Q: What does ML-r2SCAN+rVV10 give for amorphous Si70N30 at 2.327 g/cm³ (remark: a learned potential made the glass)?
A: The elastic modulus (E) is 135 GPa.

Q: What does ML-r2SCAN+rVV10 give for amorphous C58Si42 at 2.741 g/cm³ (remark: a learned potential made the glass)?
A: The elastic modulus (E) is 284 GPa.

Q: What does ML-r2SCAN+rVV10 give for amorphous titanium tantalum oxide (Ti0.52Ta0.48O2.24) (remark: a learned potential made the glass)?
A: The elastic modulus (E) is 102 GPa.

Q: What does ML-r2SCAN+rVV10 give for amorphous SiC6.6N2.4 (density 3.125 g/cm³) (remark: a learned potential made the glass)?
A: The elastic modulus (E) is 488 GPa.

Q: What does ML-r2SCAN+rVV10 give for amorphous Y49Si31Al20 oxide (remark: a learned potential made the glass)?
A: The elastic modulus (E) is 104 GPa.

Q: What does ML-r2SCAN meta-GGA give for Fe-Co-B-Ni glass (16 at.% Co, 13 at.% B and 5 at.% Ni, balance Fe) (remark: a learned potential made the glass; the modulus is about 15% above a fully relaxed glass's)?
A: The elastic modulus (E) is 160 GPa.

Task: estimate the ML-r2SCAN+rVV10 result for amorphous barium niobium oxide (Ba0.53Nb0.47O1.705) (remark: a learned potential made the glass).
Answer: elastic modulus (E) 46 GPa

Task: estimate the ML-r2SCAN+rVV10 result for amorphous zinc aluminum tin germanium oxide (Zn0.65Al0.19Sn0.09Ge0.07O1.255) (remark: a learned potential made the glass).
Answer: elastic modulus (E) 103 GPa